Source of all values: a machine-learned model estimating the named method's output, not calculations or measurements. Some random noise has been added.

Going by ML-predicted r2SCAN, the interface segregation energy for interstitial S placed at the RhGa (relaxed from COD 1540930)-on-SiGe(110) interface (remark: an idealized interface) should be -2.0 eV.
The ML-predicted HSE06 value of the pair binding energy for the nearest-neighbour pair of an interstitial Fe atom and an interstitial Cr atom in Cu2O (Pn-3m) (remark: all defects neutral) is 3.0 eV.
At the ML-predicted HSE06 level, the pairing energy (isolated neutral defects minus neutral pair, positive if bound) for F on the O sublattice with the Al_i defect as its nearest neighbour in litharge-type SnO is 0.67 eV.
Our ML-predicted HSE06 estimate of the pair stabilization energy (energy saved by combining two neutral defects into a neutral complex) for the nearest-neighbour pair of the Ga_In substitutional defect and interstitial Zr in InP (F-43m) is 0.79 eV.
Our ML-predicted r2SCAN estimate of the best-site segregation energy (interface minus semiconductor interior) for an interstitial Al atom at an interface site in the Pt3Ga/Si(001) stack (remark: an idealized interface) is -3.14 eV.
Within ML-predicted r2SCAN, the relaxed separation energy per unit area for Tl(0001) on MoB2(01-12) (rhombohedral MoB2 structure) with F at a dose of 1.2e15 cm^-2 between them (remark: not checked against measurements) comes to about 0.7 J/m2.
In the ML-predicted HSE06 description of the S interstitial trapped by the vacancy-dopant cluster Se3V in silicon (remark: all defects neutral), the incremental interstitial binding energy is 1.98 eV.
Going by ML-predicted r2SCAN+rVV10, the work of separation after relaxation for the Bi(0001)/MgB-ended aluminium diboride-type MgB2(10-14) interface with B impurities at 4.9e14 cm⁻² (remark: this method has passed no lab check, and failed one on pairs that react) should be 0.8 J/m².
